Machine-learning estimates, not calculations

BaO(100) [Fm-3m] on a Bi2O2Te(101) [I4/mmm] substrate by estimated r2SCAN+rVV10 -> work of separation 0.81 J/m²
HgIn(10-14) [R-3m] on a Nb6C5(11-1) [C2/m] substrate by estimated r2SCAN+rVV10 -> work of separation 2.37 J/m²
ZrN(100) [Fm-3m] on a MoSi2(101) [I4/mmm] substrate by estimated r2SCAN+rVV10 -> work of separation 2.38 J/m²
NbN(10-10) [P-6m2] on a ZnCr2O4(100) [Fd-3m] substrate by estimated r2SCAN+rVV10 (remark: this method failed a lab check: work of separation) -> work of separation 1.82 J/m²
R32 Ni3Se2(10-11) on P63/mmc MnBi(10-10) by estimated r2SCAN+rVV10 -> work of separation 0.86 J/m²
CaF2(110) [Fm-3m] on a RuS2(100) [Pa-3] substrate by estimated r2SCAN+rVV10 -> work of separation 0.51 J/m²
TaAs(103) [I41md] on an YB4(100) [P4/mbm] substrate by estimated r2SCAN+rVV10 -> work of separation 1.97 J/m²
Te2O5(001) [P21] on a BaCO3(001) [Pnma] substrate by estimated r2SCAN+rVV10 -> work of separation 0.33 J/m²
RuB2(100) [Pmmn] on a Bi2O2S(021) [Pnnm] substrate by estimated r2SCAN+rVV10 (remark: this method failed a lab check: work of separation) -> work of separation 1.54 J/m²
V8N(100) [P42/mnm] on a MoP(10-11) [P-6m2] substrate by estimated r2SCAN+rVV10 -> work of separation 5.04 J/m²
InTe(111) [Fm-3m] on a Nb2O5(100) [C2/c] substrate by estimated r2SCAN+rVV10 (remark: this method failed a lab check: work of separation) -> work of separation 0.6 J/m²
film of AgMg(110) on HfC(001) by estimated r2SCAN+rVV10 (remark: this method has passed no lab check, and failed one on pairs that react) -> work of separation 1.69 J/m²